Predictions of a model fitted to DFT for known or invented materials.

When SiLaTaHfON glass (12.7 at.% Si, 11.5 at.% La, 8.4 at.% Ta, 5.8 at.% Hf, 34.5 at.% O and 27.1 at.% N) is calculated with ML-r2SCAN+rVV10 (remark: a learned potential made the glass), the density is 6.53 g/cm³. When monolayer InSe on RhTe2 is calculated with ML-r2SCAN+rVV10 with HSE06 band edges (remark: this method failed a lab check), the electron barrier is 0.86 eV.